* MnNi14Si (P4/mmm): ML-r²SCAN DOS at the Fermi level 1.16 per eV per atom
* CaAg2Ir3 (P4/mmm): ML-r²SCAN DOS at the Fermi level 0.687 per eV per atom
* Ti3Pt4Cu (P1): ML-r²SCAN DOS at the Fermi level 0.510 per eV per atom
* Ca4Cu6O19 (I23): ML-r²SCAN DOS at the Fermi level 0.415 per eV per atom
* Mg2Ti2Ga3Cu4Ru3 (Cmcm): ML-r²SCAN DOS at the Fermi level 0.360 per eV per atom
* RbZrAs (I4/mmm): ML-r²SCAN DOS at the Fermi level 0.646 per eV per atom
* La2AuGaP (P21/m): ML-r²SCAN+rVV10 DOS at the Fermi level 0.588 per eV per atom
* Sr2RuCu3Ga4 (P-4m2): ML-r²SCAN DOS at the Fermi level 0.430 per eV per atom
* Nb2Re3B5 (Imm2): ML-r²SCAN DOS at the Fermi level 0.334 per eV per atom
* CaAgZn2 (Cmcm): ML-r²SCAN DOS at the Fermi level 0.443 per eV per atom
* Sr2Mg3Pt2 (C2/m): ML-r²SCAN DOS at the Fermi level 0.437 per eV per atom
* YAu6Ga2 (P4/mmm): ML-r²SCAN DOS at the Fermi level 0.338 per eV per atom
* Sc2Mg3Ru (Pmm2): ML-r²SCAN DOS at the Fermi level 0.592 per eV per atom
* ZnMgRhAs2 (I-4m2): ML-r²SCAN DOS at the Fermi level 0.350 per eV per atom
* CaMg2AuSi (I4mm): ML-r²SCAN DOS at the Fermi level 0.347 per eV per atom
* Zr5TaC6 (P4/mmm): ML-r²SCAN DOS at the Fermi level 0.173 per eV per atom
* Ba2CaGa (P4/mmm): ML-r²SCAN DOS at the Fermi level 0.72 per eV per atom
* Zr4PtLaAs2 (Pm): ML-r²SCAN DOS at the Fermi level 0.687 per eV per atom
* Ca9Y6In40Pt5 (P-6m2): ML-r²SCAN DOS at the Fermi level 0.353 per eV per atom
* Sr5MgGa4 (P4/mmm): ML-r²SCAN DOS at the Fermi level 0.579 per eV per atom
* La6IrZn2 (P21/c): ML-r²SCAN DOS at the Fermi level 0.99 per eV per atom
* Ta3In9Ga18Cu2Rh2 (P4/nmm): ML-r²SCAN DOS at the Fermi level 0.330 per eV per atom
* Nb2VO5 (Cmcm): ML-r²SCAN+U DOS at the Fermi level 0.179 per eV per atom
* MgTi2SnHg4Pt (P-62m): ML-r²SCAN DOS at the Fermi level 0.513 per eV per atom